Surrogate-model predictions

compound	theory	remark	work of separation W_sep [J/m²]
cubic MgAg (111) on top of cubic VH2 (110)	ML-estimated r²SCAN+rVV10	-	2.1
NbC (001) (rock salt structure) with a Rh (111) overlayer	ML-estimated r²SCAN+rVV10	this method has passed no lab check, and failed one on pairs that react	3.6
tetragonal Ni3P (110) on top of L10 NbIr (110)	ML-estimated r²SCAN+rVV10	-	4
trigonal Co2AlSi2 (0001) on top of cubic BeS (111)B	ML-estimated r²SCAN+rVV10	this method failed a lab check: work of separation	1.1
F-43m GaAs(110) on P-4m2 AlInAs2(100) [zincblende (110)]	ML-estimated r²SCAN+rVV10	-	1.8
CuPd(110) on Sn-ended SrSnO3(010) (orthorhombic perovskite structure)	ML-estimated r²SCAN+rVV10	this method failed a lab check: a work of adhesion's change between two substrates	1.8
Fm-3m YSe(100) on Cmcm YGe(001)	ML-estimated r²SCAN+rVV10	-	1.2
ZnTiO3 (10−14) (ilmenite structure) with an Ag (111) overlayer	ML-estimated r²SCAN+rVV10	this method failed a lab check: a work of adhesion's change between two substrates	0.8
α-W (111) on top of MAX-phase Ti2AlN (0001)	ML-estimated r²SCAN+rVV10	-	4.6
CaWO4 (112) (scheelite structure) with an Ir (001) overlayer	ML-estimated r²SCAN+rVV10	this method failed a lab check: a work of adhesion's change between two substrates	1
hexagonal Mg (10-10) on top of scheelite CaWO4 (101)	ML-estimated r²SCAN+rVV10	this method failed a lab check: work of separation	0.7
Pb-terminated PbTiO3 (100) (tetragonal perovskite structure) with an Al (001) overlayer	ML-estimated r²SCAN+rVV10	this method failed a lab check: a work of adhesion's change between two substrates	0.7